Estimated by a model fitted to DFT

## magnesium germanium phosphide (110) (I$\bar{4}$2d)/hafnium silicate (101) (I4$_{1}$/amd) interface
ML-predicted r2SCAN+rVV10 results
W$_{sep}$: 1.2 J m⁻²

## Nb$_{3}$B$_{4}$(001) (Immm)/Ni$_{2}$In$_{3}$(0001) (P$\bar{3}$m1) interface
ML-predicted r2SCAN+rVV10 results
W$_{sep}$: 2.9 J m⁻²

## Cmcm ScSi(010) on Fm-3m HgPo(100)
ML-predicted r2SCAN+rVV10 results
W$_{sep}$: 1.7 J m⁻²

## CuPd(110) on top of cubic perovskite-structured strontium molybdate(IV) (110)
ML-predicted r2SCAN+rVV10 results
remark: this method has passed no lab check, and failed one on pairs that react
W$_{sep}$: 1.7 J m⁻²

## yttrium dodecaboride (111) (Fm$\bar{3}$m)/BaPd(010) (Cmcm) interface
ML-predicted r2SCAN+rVV10 results
W$_{sep}$: 1.9 J m⁻²

## tantalum nitride (10$\bar{1}$0) (P$\bar{6}$m2)/nickel diantimonide (101) (Pnnm) interface
ML-predicted r2SCAN+rVV10 results
W$_{sep}$: 0.8 J m⁻²

## P4/nmm BiOF(001) on Pnma GeS(100)
ML-predicted r2SCAN+rVV10 results
W$_{sep}$: 0.3 J m⁻²

## Pnma BaI2(001) on Pca21 Bi2MoO6(100)
ML-predicted r2SCAN+rVV10 results
W$_{sep}$: 0.7 J m⁻²

## iridium(111) on top of FeSi-structured rhodium silicide (110)
ML-predicted r2SCAN+rVV10 results
remark: this method has passed no lab check, and failed one on pairs that react
W$_{sep}$: 3.9 J m⁻²

## ditantalum nitride (10$\bar{1}$0) (P$\bar{3}$1m)/Y$_{3}$Ge$_{5}$(011) (Fdd2) interface
ML-predicted r2SCAN+rVV10 results
W$_{sep}$: 3 J m⁻²

## Fd-3m LuRh2(110) on I41md TaP(103)
ML-predicted r2SCAN+rVV10 results
W$_{sep}$: 3.7 J m⁻²

## Pm-3m NdCd(110) on Fm-3m NdSe(100)
ML-predicted r2SCAN+rVV10 results
W$_{sep}$: 1.3 J m⁻²

## holmium monosulfide (100) (Fm$\bar{3}$m)/tantalum(110) (Im$\bar{3}$m) interface
ML-predicted r2SCAN+rVV10 results
W$_{sep}$: 2.4 J m⁻²

## indium monotelluride (100) (Fm$\bar{3}$m)/aluminum(100) (Fm$\bar{3}$m) interface
ML-predicted r2SCAN+rVV10 results
W$_{sep}$: 0.9 J m⁻²

## gallium(III) selenide (010) (Cc)/calcium titanate (100) (Pnma) interface
ML-predicted r2SCAN+rVV10 results
W$_{sep}$: 1 J m⁻²

## CoPt(001) (P4/mmm)/alumina(100) (C2/m) interface
ML-predicted r2SCAN+rVV10 results
remark: this method failed a lab check: work of separation
W$_{sep}$: 0.7 J m⁻²

## tantalum triselenide (001) (P2$_{1}$/m)/KHoS$_{2}$(0001) (R$\bar{3}$m) interface
ML-predicted r2SCAN+rVV10 results
remark: this method failed a lab check: work of separation
W$_{sep}$: 0.3 J m⁻²

## Ba$_{2}$Nb$_{5}$O$_{9}$(001) (P4/mmm)/TmAu(110) (Pm$\bar{3}$m) interface
ML-predicted r2SCAN+rVV10 results
W$_{sep}$: 1.8 J m⁻²

## HfIr$_{3}$(100) (Pm$\bar{3}$m)/Hf$_{3}$Te$_{2}$(001) (I4/mmm) interface
ML-predicted r2SCAN+rVV10 results
W$_{sep}$: 1.8 J m⁻²

## nickel(111) (Fm$\bar{3}$m)/BaPd(111) (Cmcm) interface
ML-predicted r2SCAN+rVV10 results
W$_{sep}$: 2.3 J m⁻²

## Cmcm NiB(110) on Ibam Ti6Ge5(011)
ML-predicted r2SCAN+rVV10 results
W$_{sep}$: 3.9 J m⁻²

## tantalum nitride (10$\bar{1}$1) (P$\bar{6}$2m)/tantalum(110) (Im$\bar{3}$m) interface
ML-predicted r2SCAN+rVV10 results
W$_{sep}$: 4.4 J m⁻²

## trinickel silicide (111) (Pm$\bar{3}$m)/BaMoO$_{3}$(111) (Pm$\bar{3}$m) interface
ML-predicted r2SCAN+rVV10 results
W$_{sep}$: 3.1 J m⁻²

## I4/mcm Ta5Ge3(110) on C2/m Nb2Se(001)
ML-predicted r2SCAN+rVV10 results
W$_{sep}$: 2.5 J m⁻²

## NbIr$_{3}$(111) (Pm$\bar{3}$m)/ZrRu(111) (Pm$\bar{3}$m) interface
ML-predicted r2SCAN+rVV10 results
W$_{sep}$: 4.6 J m⁻²

## SrNbO$_{3}$(010) (Pnma)/copper tantalum selenide (100) (P$\bar{4}$3m) interface
ML-predicted r2SCAN+rVV10 results
remark: this method failed a lab check: work of separation
W$_{sep}$: 1.5 J m⁻²

## tetrapalladium sulfide (100) (P$\bar{4}$2$_{1}$c)/platinum manganese (110) (P4/mmm) interface
ML-predicted r2SCAN+rVV10 results
W$_{sep}$: 3.5 J m⁻²

## LuRh$_{2}$(110) (Fd$\bar{3}$m)/tantalum diboride (10$\bar{1}$1) (P6/mmm) interface
ML-predicted r2SCAN+rVV10 results
W$_{sep}$: 3.8 J m⁻²

## lead(111) (Fm$\bar{3}$m)/sodium(100) (Im$\bar{3}$m) interface
ML-predicted r2SCAN+rVV10 results
W$_{sep}$: 0.7 J m⁻²

## P6/mmm ZrB2(10-11) on Pm-3m CsBr(110)
ML-predicted r2SCAN+rVV10 results
remark: this method failed a lab check: work of separation
W$_{sep}$: 0.7 J m⁻²

## Cmcm YSi(010) on P6222 NbGe2(0001)
ML-predicted r2SCAN+rVV10 results
W$_{sep}$: 2.5 J m⁻²

## Hf$_{3}$Ge$_{2}$(110) (P4/mbm)/palladium monotelluride (0001) (P6$_{3}$/mmc) interface
ML-predicted r2SCAN+rVV10 results
W$_{sep}$: 3.6 J m⁻²